Cu2GaAlO4 (P-3m1), hydrogen in an interstitial position by ML-HSE (remark: further charges may be stable) → transition level above valence band (0/-1) 2.3 eV